Surrogate-model predictions

According to ML-predicted hybrid DFT (HSE06), the sodium–hydrogen complex (Na_Al–H_i) in alpha-Al2O3 (remark: shallow levels aren't counted) has a (+2/+1) level relative to the valence band maximum of 0.28 eV.
At the ML-predicted hybrid DFT (HSE06) level, the bromine–scandium complex (Br_O–Sc_Ge) in rutile GeO2 (P42/mnm, no. 136) shows a complex binding energy for neutral pair from neutral constituents (energy cost of separating the pair) of 3.87 eV.
At the ML-predicted hybrid DFT (HSE06) level, Ca on Hf's site next to interstitial Na in HfZrO4 (Pc) (an ordered alloy) shows a complex binding energy for neutral pair from neutral constituents (energy cost of separating the pair) of 4.43 eV.
According to ML-estimated hybrid DFT (HSE06), C on La's site next to a vacancy of O in hexagonal La2O3 (P-3m1) (remark: shallow levels aren't counted) has a (−5/−6) level relative to the valence band maximum of 5.14 eV.
At the surrogate hybrid DFT (HSE06) level, the phosphorus–tin complex (P_Si–Sn_Si) in beta-N4Si3 (remark: shallow levels aren't counted) shows a (−3/−5) level's depth below the conduction band minimum of 0.15 eV.
At the ML-hybrid DFT (HSE06) level, the indium–tantalum complex (In_Zr–Ta_Zr) in monoclinic O2Zr (P21/c, no. 14) (remark: shallow levels aren't counted) shows a (+2/+1) level relative to the valence band maximum of 0.28 eV.
At the ML-predicted hybrid DFT (HSE06) level, C on Si's site next to interstitial vanadium (V, which isn't a vacancy) in diamond cubic Si (Fd-3m) (remark: shallow levels aren't counted) shows a (+2/+1) level relative to the valence band maximum of 0.32 eV.
At the ML-estimated hybrid DFT (HSE06) level, C on Mg's site next to Re on Mg's site in MgO (Fm-3m) (remark: shallow levels aren't counted) shows a (+3/+1) level relative to the valence band maximum of 3.48 eV.
At the ML-DFT (r2SCAN) level, the strontium–vacancy pair moving on the silver sublattice in Ag shows a migration barrier of 1 eV.
According to surrogate hybrid DFT (HSE06), C on Hf's site next to interstitial Na in monoclinic HfO2 (P21/c) has a complex binding energy for neutral pair from neutral constituents (energy cost of separating the pair) of 2.74 eV.
According to estimated hybrid DFT (HSE06), the silicon–potassium complex (Si_C–K_i) in cubic diamond (C) (remark: shallow levels aren't counted) has a (+1/−1) level's depth below the conduction band minimum of 0.03 eV.
At the surrogate hybrid DFT (HSE06) level, the platinum–nitrogen complex (Pt_Si–N_i) in 4H-CSi shows a complex binding energy for Pt_Si[−2] + N_i[−1] → (Pt_Si–N_i)[−3] (energy cost of separating the pair) of 0.35 eV.
At the ML-predicted DFT (r2SCAN) level, H migration by the interstitial mechanism in SiO2 (P3221) (α-quartz, charge -1) shows a migration barrier of 0.77 eV.
According to ML-hybrid DFT (HSE06), the sulfur–vacancy complex (S_F–V_F) in CaF2 (Fm-3m, no. 225) (remark: shallow levels aren't counted) has a (+5/+4) level relative to the valence band maximum of 0.4 eV.
At the ML-estimated DFT (r2SCAN) level, interstitial molybdenum diffusion in anatase O2Ti (q=+4) shows a migration barrier of 1.72 eV.
At the surrogate hybrid DFT (HSE06) level, the calcium–silicon complex (Ca_Ga–Si_In) in GaInO4Zn (P2/m, no. 10) (compositionally ordered alloy) (remark: shallow levels aren't counted) shows a (+2/+1) level's depth below the conduction band minimum of 2.95 eV.